Estimated by a model fitted to DFT

According to surrogate r2SCAN+rVV10, YNi$_2$ (111) on a Xe (110) substrate (remark: this method failed a lab check: work of separation) has a work of separation W$_{sep}$ of 0.2 J m-2. At the surrogate r2SCAN+rVV10 level, Bi$_2$O$_2$Se (101) on a SbI$_3$ (0001) substrate shows a work of separation W$_{sep}$ of 0.3 J m-2.